According to ML-DFT (r2SCAN), Sr2Cu3IrSb4 (P-4m2, No. 115) has a bulk modulus of 76 GPa. At the ML-r2SCAN+rVV10 level, BaSrZnAs2 (Cmc21) shows a hole eff. mass of 0.44 m_e. According to ML-revTPSS, V2GaC (P6_3/mmc, No. 194) has an estimated energy gap of 0.00 eV. At the ML-hybrid DFT (HSE06) level, a V_Cl center in Rb2AsHCl6 (Cm, No. 8) (remark: further charges may be stable) shows a transition level ε(0/-) measured from the VBM of 2.78 eV.